crystal  space group  system  method  remark  result
SrV2O5  #17  -  ML-r²SCAN+U and HSE06  -  ε_inf 3.9
cubic La2O3 (110)/orthorhombic Zn2SnO4 (001) [spinel (100)]  -  -  ML-r²SCAN+rVV10 with HSE06 band edges  -  E_v(La2O3) - E_v(Zn2SnO4) -0.1 eV
MnPd3Cu4  Immm  -  ML-r²SCAN  -  bulk modulus K 162 GPa
bcc Ca  -  W in dilute solid solution  ML-r²SCAN  -  heat of solution ΔH_sol from the pure element 2.3 eV
ZnGa2B2O7  #15  temperature: 300  ML-r²SCAN  -  isotopically pure average lattice thermal conductivity at 300 K (r2SCAN, BTE) 7 W/(m·K)
LiZn2BO4  #31  (210) facet  ML-r²SCAN+rVV10  -  ionization potential 6.1 eV
CuAu4  #87  neutral Vac_Au, Au-rich  ML-r²SCAN  -  E_form 0.6 eV
P63/mmc Re(0001) on R32 Ni3Se2(11-20)  -  -  ML-r²SCAN+rVV10  this method failed a lab check  work of interfacial separation 3.2 J m⁻²
β-(AlxGa1−x)2O3 (x = 0.125)/β-AlxIn1−xGaO3 (x = 0.5) heterojunction, pseudomorphic on β-Al0.25In0.25Ga1.5O3(010)  -  -  an ML model of a dielectric-dependent hybrid with spin–orbit coupling  this method failed a lab check  E_v(β-Al0.25Ga1.75O3) - E_v(β-Al0.5In0.5GaO3) -0.2 eV
film of cubic HfRu (100) on trigonal BaSb2O6 (11-20)  -  -  ML-r²SCAN+rVV10 with HSE06 band edges  this method failed a lab check  n-type Schottky barrier 0.4 eV
amorphous Ta0.55Ca0.45O1.825  -  -  ML-r²SCAN+rVV10  a learned potential made the glass  ΔE_form -3.2 eV atom⁻¹
LaGa on a SiO2 substrate  -  -  ML-r²SCAN  a learned potential made the glass; this method failed a lab check  effective metal work function 3.1 eV